Every entry in this file is a machine-learned estimate of what the listed functional would return, not a calculated or measured result. Some random noise has been added.

Q: What is the ML-estimated hybrid DFT (HSE06) binding energy (positive if they attract) (between neutral defects) for the Ni(Ga)–H(As) center in zinc-blende gallium arsenide (#216)? A: 0.5 eV.
In ML-estimated hybrid DFT (HSE06), the binding energy (positive if they attract) (between neutral defects) associated with a Mn–Te defect pair (Mn_i–Te_C) in zinc-blende carborundum is about 0.1 eV.
Property: pair binding energy for neutral pair from neutral constituents (> 0 is attractive); system: interstitial Co next to interstitial Al in h-boron nitride (P6_3/mmc); ML-estimated hybrid DFT (HSE06) value: about 3.38 eV.
The ML-estimated hybrid DFT (HSE06) result for the binding energy (positive if they attract) (between neutral defects) of the Pt_In–As_O complex in IGZO (InGaZnO4) (No. 10, modeled as an ordered alloy) is 0.72 eV.
The predicted binding energy (positive if they attract) (between neutral defects) for C<sub>i</sub>–Ag<sub>W</sub> in tungstenite (tungsten(IV) sulfide) (P6<sub>3</sub>/mmc), using ML-estimated hybrid DFT (HSE06), is about 1.3 eV.
With exchange and correlation described by ML-estimated hybrid DFT (HSE06), the E_bind (positive = bound) for neutral defects for the vacancy-Li pair (v_C–Li_i) in 4H-carborundum is 2.1 eV.
In the ML-estimated hybrid DFT (HSE06) description of a fluorine–zirconium defect pair (F_C–Zr_C) in diamond (C), the binding energy (positive if they attract) (between neutral defects) is about 5.6 eV.
For a system consisting of a vacancy of O next to Pt on Zn's site in wurtzite ZnO (P63mc), the ML-estimated hybrid DFT (HSE06) binding energy of the complex (isolated defects minus complex) for neutral defects is about 2.24 eV.
